ML estimates for materials that may not exist:

BCu2Mg3Rh3 (P-62m) | ML-r2SCAN | predicted band gap: 0.00 eV